- CsLiSr4Sb2O2 (P2/m, monoclinic), (001) surface: ML-r2SCAN+rVV10 ionization potential 1.5 eV
- Y3Al3AsAu13 (Cmm2, orthorhombic): ML-r2SCAN meta-GGA plasma frequency 3.7 eV
- Sr0.5Pb0.5ZrO3/NaNbO3 on BaTiO3(001): an ML model of a dielectric-dependent hybrid + spin-orbit coupling (remark: this method failed a lab check) hole barrier from the first layer into the second 0.8 eV
- Pt2TiSn (Cmcm, orthorhombic): ML-r2SCAN meta-GGA bulk modulus 171 GPa
- platinum in gold at 750 K: ML-r2SCAN meta-GGA free energy of segregation to grain boundaries -0.1 eV
- NbO on ZnO(10-10): ML-r2SCAN with HSE06 band edges (remark: this method failed a lab check) electron barrier 0.0 eV
- Cu2AgGa6 (P1, triclinic): ML-r2SCAN meta-GGA plasma frequency 6.2 eV
- In2Ag3ScS6 (C2/m, monoclinic): ML-r2SCAN+rVV10 hole mass 0.6 m_e
- Rb15Mg4La7Sn4O30 (C2, monoclinic): ML-r2SCAN meta-GGA electronic permittivity by r2SCAN 3.4
- lithium iodide (100) [Fm-3m] on top of titanium dioxide (100) [P42/mnm]: ML-r2SCAN+rVV10 with HSE06 band edges valence offset (film less substrate) 2.1 eV
- face-centered cubic platinum, single aluminum impurity atom: ML-r2SCAN meta-GGA heat of solution from its element -3.0 eV
- amorphous ZrMoB (atomic ratio Zr:Mo:B = 79:16:5): ML-r2SCAN meta-GGA (remark: a learned potential made the glass) density 6.9 g/cm³